Estimates for ideal, clean interfaces

Within ML-estimated r²SCAN+rVV10, Zr₃AlN(021) (Cmcm) on top of Au(100) (Fm3̄m) is found to have a work of separation of 3.88 J/m².
Mg(101̄1) (P6₃/mmc) on top of HfSi₂(001) (Cmcm) was studied in ML-estimated r²SCAN+rVV10, where its work of separation equals 2.09 J/m².
Within ML-estimated r²SCAN+rVV10, F-43m AlSb(110) on Fm-3m PbSe(111) is found to have a work of separation of 0.36 J/m².
Within ML-estimated r²SCAN+rVV10, Ti₂O(101̄0) (P3̄m1) on top of Ag₃Sn(001) (Pmmn) is found to have a work of separation of 3.45 J/m².
InTaO₄(010) (P2/c) on top of ZrO₂(100) (Pca2₁) was studied in ML-estimated r²SCAN+rVV10, where its work of separation equals 2.67 J/m².
Mo₂B(101) (I4/mcm) on top of VRh₃(100) (Pm3̄m) was studied in ML-estimated r²SCAN+rVV10, where its work of separation equals 5.31 J/m².
Within ML-estimated r²SCAN+rVV10, Be(101̄0) (P6₃/mmc) on top of IrO₂(101) (P4₂/mnm) is found to have a work of separation of 4.31 J/m².
Within ML-estimated r²SCAN+rVV10, Pt(110) (Fm3̄m) on top of RhTe(101̄1) (P6₃/mmc) is found to have a work of separation of 2.98 J/m².
Within ML-estimated r²SCAN+rVV10, NbSi₂(101̄0) (P6₂22) on top of Zr₅Si₃(101̄0) (P6₃/mcm) is found to have a work of separation of 3.89 J/m².
SrZnF₄(101) (I4₁/a) on top of BaTiO₃(100) (Amm2) was studied in ML-estimated r²SCAN+rVV10, where its work of separation equals 1.4 J/m².
In(101) (I4/mmm) on top of CuSe₂(101) (Pnnm) was studied in ML-estimated r²SCAN+rVV10, where its work of separation equals 0.87 J/m².
Within ML-estimated r²SCAN+rVV10, the Bi(0001)–rhombohedral trifluoride-type AlF₃(101̄0) interface (remark: this method failed a lab check: a work of adhesion's change between two substrates) is found to have a work of separation of 0.17 J/m².
Within ML-estimated r²SCAN+rVV10, Ti₂InN(0001) (P6₃/mmc) on top of Nb(110) (Im3̄m) is found to have a work of separation of 4.7 J/m².
the AgMg(110)–FeSi-type RhSi(110) interface was studied in ML-estimated r²SCAN+rVV10 (remark: this method has passed no lab check, and failed one on pairs that react), where its work of separation equals 2.28 J/m².
Within ML-estimated r²SCAN+rVV10, Ta₅B₆(010) (Cmmm) on top of TiAlN₂(001) (P4/mmm) [rock salt (100)] is found to have a work of separation of 3.37 J/m².
Within ML-estimated r²SCAN+rVV10, CdS(0001)B (P6₃mc) on top of AlAs(111)A (F4̄3m) is found to have a work of separation of 2 J/m².
Within ML-estimated r²SCAN+rVV10, the Al₃Sc(111)–fluorite-type NiSi₂(110) interface (remark: this method has passed no lab check, and failed one on pairs that react) is found to have a work of separation of 2.38 J/m².
Within ML-estimated r²SCAN+rVV10, the Sb(0001)–N-terminated δ-MoN-type MoN(112̄0) interface (remark: this method has passed no lab check, and failed one on pairs that react) is found to have a work of separation of 0.4 J/m².
Within ML-estimated r²SCAN+rVV10, ErMg(110) (Pm3̄m) on top of Y₂O₃(110) (Ia3̄) (remark: this method failed a lab check: work of separation) is found to have a work of separation of 1.89 J/m².
Fm-3m VN(100) on Fd-3m LuIr2(100) was studied in ML-estimated r²SCAN+rVV10, where its work of separation equals 2.48 J/m².
LaGa₂(101̄2) (P6/mmm) on top of InGaSb₂(001) (P4̄m2) [zincblende (100)] was studied in ML-estimated r²SCAN+rVV10 (remark: this method failed a lab check: work of separation), where its work of separation equals 1.96 J/m².
Within ML-estimated r²SCAN+rVV10, PdF₄(110) (Fdd2) on top of AlInN₂(110) (Pmc2₁) [wurtzite (10-10)] is found to have a work of separation of 2.59 J/m².
Within ML-estimated r²SCAN+rVV10, AlSb(110) (F4̄3m) on top of SrO(100) (Fm3̄m) is found to have a work of separation of 0.68 J/m².
Mo(110) on SiO2(001) (α-cristobalite structure) was studied in ML-estimated r²SCAN+rVV10 (remark: this method failed a lab check: a work of adhesion's change between two substrates), where its work of separation equals 2.4 J/m².